Machine-learning estimates, not calculations

At the estimated r²SCAN+rVV10 level, orthorhombic CuSe2(010) on top of orthorhombic MgNb2O6(100) (remark: this method failed a lab check: work of separation) shows an ideal work of separation (W_sep) of 0.5 J/m².
According to estimated r²SCAN+rVV10, cubic Fe3Al(111) on top of hexagonal Lu(0001) has an ideal work of separation (W_sep) of 3.49 J/m².
According to estimated r²SCAN+rVV10, tetragonal In(110) on top of orthorhombic SrSi6N8(100) (remark: this method failed a lab check: work of separation) has an ideal work of separation (W_sep) of 1.54 J/m².
At the estimated r²SCAN+rVV10 level, tetragonal CuInSe2(110) on top of cubic YNiBi(110) shows an ideal work of separation (W_sep) of 1.36 J/m².
At the estimated r²SCAN+rVV10 level, cubic MgIn2S4(100) on top of cubic MnS(100) shows an ideal work of separation (W_sep) of 0.62 J/m².
At the estimated r²SCAN+rVV10 level, P-3m1 Sm2O2S(0001) on R-3m Ca2PI(0001) shows an ideal work of separation (W_sep) of 0.16 J/m².
At the estimated r²SCAN+rVV10 level, cubic C(110) on top of cubic MgS(100) shows an ideal work of separation (W_sep) of 0.57 J/m².
At the estimated r²SCAN+rVV10 level, hexagonal NbSe2(0001) on top of tetragonal TiAlN2(001) [rock salt (100)] shows an ideal work of separation (W_sep) of 1.96 J/m².
At the estimated r²SCAN+rVV10 level, tetragonal WSi2(110) on top of tetragonal IrO2(100) shows an ideal work of separation (W_sep) of 3.42 J/m².
At the estimated r²SCAN+rVV10 level, cubic FeCo(110) on top of hexagonal Hf5Ge3(10-10) shows an ideal work of separation (W_sep) of 4.4 J/m².
According to estimated r²SCAN+rVV10, rhombohedral Zr3O(0001) on top of rhombohedral Ba3V2O8(0001) (remark: this method failed a lab check: work of separation) has an ideal work of separation (W_sep) of 0.5 J/m².
At the estimated r²SCAN+rVV10 level, Ni(001) on YAlO3(100) (orthorhombic perovskite structure) (remark: this method failed a lab check: a work of adhesion's change between two substrates) shows a separation work of 1.81 J/m².
At the estimated r²SCAN+rVV10 level, I4/mmm WSi2(001) on F-43m GaP(110) (remark: this method failed a lab check: work of separation) shows an ideal work of separation (W_sep) of 1.84 J/m².
At the estimated r²SCAN+rVV10 level, Pnma Pd3B(010) on I4/mcm Mo5Ge3(101) shows an ideal work of separation (W_sep) of 3.52 J/m².
According to estimated r²SCAN+rVV10, Fm-3m InTe(111) on I-42d CuAlS2(110) (remark: this method failed a lab check: work of separation) has an ideal work of separation (W_sep) of 0.61 J/m².
At the estimated r²SCAN+rVV10 level, hexagonal MnAs(10-10) on top of tetragonal ZnSiAs2(100) (remark: this method failed a lab check: work of separation) shows an ideal work of separation (W_sep) of 1.13 J/m².
At the estimated r²SCAN+rVV10 level, orthorhombic NiSb2(010) on top of orthorhombic TaB(010) shows an ideal work of separation (W_sep) of 3.12 J/m².
According to estimated r²SCAN+rVV10, monoclinic MgV2O6(001) on top of tetragonal ZnF2(100) has an ideal work of separation (W_sep) of 0.82 J/m².
At the estimated r²SCAN+rVV10 level, cubic ThTe(100) on top of hexagonal Pt2Si3(0001) shows an ideal work of separation (W_sep) of 3.92 J/m².
According to estimated r²SCAN+rVV10, orthorhombic HfSi2(021) on top of cubic GeTe(111) (remark: this method failed a lab check: work of separation) has an ideal work of separation (W_sep) of 0.87 J/m².
According to estimated r²SCAN+rVV10, orthorhombic TiGe2(111) on top of tetragonal In(101) has an ideal work of separation (W_sep) of 1.08 J/m².
According to estimated r²SCAN+rVV10, Zn(0001) on SiO2(001) (α-cristobalite structure) (remark: this method failed a lab check: a work of adhesion's change between two substrates) has a separation work of 1.05 J/m².
According to estimated r²SCAN+rVV10, P6222 TaGe2(10-10) on Cc Cu2GeSe3(010) (remark: this method failed a lab check: work of separation) has an ideal work of separation (W_sep) of 1.65 J/m².
According to estimated r²SCAN+rVV10, cubic NbRh3(100) on top of cubic NbC(100) has an ideal work of separation (W_sep) of 3.67 J/m².